Compound, Symmetry, Case, Method, Remark, Result
CaWO₄ (001)–Ni (001) interface, -, -, ML-r2SCAN+rVV10, this method failed a lab check, reversible work per unit area to separate the interface into two free surfaces 1.10 J m⁻²
Mg16Co16Pd7Se, R-3m, -, ML-r²SCAN, -, bulk modulus 100 GPa
hexagonal Ca₄MgCo₉Ni₆B₂Pd₂, P6/mmm, -, ML-r²SCAN, -, bulk modulus 126 GPa
Zr4NbMg, Cmmm, -, ML-r²SCAN, -, modulus of elasticity in shear 35.5 GPa
tetragonal Cd₃HgTe₄, I4̄2m, Te-on-Cd antisite, ML-HSE, further charges may be stable, (+/0) thermodynamic transition level above the valence band edge 0.39 eV
orthorhombic Y₂Te₂S, Ibam, -, ML-r2SCAN+rVV10, without LO-TO splitting, maximum zone-center phonon frequency (no LO-TO splitting) 332 cm^-1
orthorhombic Cr₃InO₆, Cmc2₁, -, ML-r²SCAN, -, effective mass of a hole (m*_h) 6.6 m₀
orthorhombic SnNi₄Ge, Cmmm, (010) slab, ML-RPBE, -, ΔE_ads(OH) at the RPBE level 0.37 eV
"Sr-Ga-O-N glass (cation ratio Sr:Ga = 76:24, N/(N+O) = 0.76)", -, -, ML-r2SCAN+rVV10, a learned potential made the glass, material density 4.45 g/cm3
δ-NbN (100) on an Ag₂O (110) substrate, -, -, ML-r2SCAN+rVV10 with HSE06 band edges, this method failed a lab check, barrier height Φ_Bn 0.11 eV
Ge/AlₓGa₁₋ₓAs (x = 0.4375) on a (001) Si₀.₇₅Ge₀.₂₅ substrate, -, -, ML-HSE06 with spin–orbit coupling, this method failed a lab check, valence band discontinuity ΔE_v (positive if higher in Ge) 0.86 eV
monoclinic CsSrHf₆N₉, C2, La substitutional on Cs, ML-r2SCAN with HSE06 band edges, further charges may be stable, (+/0) thermodynamic transition level above the valence band edge 2.37 eV
GaAs₁₋ₓPₓ (x = 0.5625)/Si₁₋ₓSnₓ (x = 0.09375) on a (001) Al₀.₃₁₂₅Ga₀.₆₈₇₅P substrate, -, -, ML-HSE06 with spin–orbit coupling, this method failed a lab check, conduction band discontinuity ΔE_c (positive if higher in Si₀.₉₀₆₂₅Sn₀.₀₉₃₇₅) -0.66 eV
hexagonal Mn₄ZnInN₂, P6̄m2, -, ML-r²SCAN, -, bulk modulus 112 GPa
P63/mmc Pt2B(0001) on C2/m SrBi2O4(100), -, -, ML-r2SCAN+rVV10 with HSE06 band edges, this method failed a lab check, barrier height Φ_Bn 1.39 eV
trigonal BaZnO₂, P3m1, P substitutional on O, "an ML model of the study of a defect (r2SCAN, against HSE06's band edges)", further charges may be stable, defect formation enthalpy at mid-gap E_F under the growth conditions most favourable to the defect 3.30 eV
Ta2MnPt9, P4/mmm, -, ML-r²SCAN, -, electron-phonon resistivity at 300 K 26.6 uOhm cm
Sr3Ca on amorphous Al2O3, -, -, ML-r²SCAN, a learned potential made the glass, unrelaxed work of adhesion 2.55 J m⁻²
Ga2Te3, C2/m, -, ML-r2SCAN+rVV10, -, static ε_r 12.8
monoclinic Sr₂Sc₉Cd₄Tc₂O₃, C2/m, -, ML-r²SCAN, -, Drude plasma frequency 1.91 eV
hexagonal MoS₂ (0001)/BiI₃ (011̄2) stack, -, -, ML-r2SCAN+rVV10, this method failed a lab check, work per unit area to separate the interface into two free surfaces 0.20 J m⁻²
rhombohedral HfNbNi₂, R3̄m, -, ML-r²SCAN, -, estimated band gap 0.00 eV
triclinic Ca₆Ni₃Mo₆O₂₃, P1̄, 300 K, ML-r2SCAN+U, -, lattice thermal conductivity without isotope scattering 4.7 W/(m K)
GeAs4Se7, P-3m1, -, ML-r2SCAN+D4, -, modulus of elasticity in shear 25.7 GPa